At the ML-r2SCAN level, Ga2 Si2 Y1 (#164) (remark: without LO-TO splitting) shows a highest zone-center phonon frequency of 332 cm-1.
According to ML-HSE06, a-GaLaOxNy (Ga:La = 55:45, O:N = 91:9) (remark: a learned potential made the glass) has a predicted gap with tail states of 4.1 eV.